These calculated values have been blurred a little, so none is exact.

Applied to P in place of N at the interface of Al0.25Ga0.75N on GaN(0001) (2.85×10¹⁴ per cm²), approximate DFT-HSE06 gives the shift of the band offsets (Al0.25Ga0.75N less GaN) as -0.19 eV.
According to approximate DFT-r2SCAN, the shift of the band offsets (AlN less GaN) for In replacing Al or Ga at the interface of AlN grown on GaN(0001) (0.71×10¹⁴ per cm²) equals about -0.03 eV.
[approximate DFT-r2SCAN] The shift of the band offsets (Ge less Si) for Sn replacing Ge or Si at the interface between Ge and the Si(110) substrate (0.8×10¹⁴ per cm²) is about 0.00 eV.
Approximate DFT-HSE06 shift of the band offsets (GaP less Si) for Mg in place of Si at the interface of GaP on Si(001) (1.69×10¹⁴ per cm²): about 0.5 eV.
In this work, the shift of the band offsets (AlAs less GaAs) for the chlorine interstitial at the interface between AlAs and the GaAs(001) substrate (1.56×10¹⁴ per cm²) at the approximate DFT-HSE06 level is about 0.05 eV.
Method: approximate DFT-r2SCAN; property: shift of the band offsets (Al0.25Ga0.75As less GaAs); structure: bismuth occupying the arsenic site at the boundary between the Al0.25Ga0.75As layer and the underlying GaAs(001) (1.56×10¹⁴ per cm²); value: 0.00 eV.
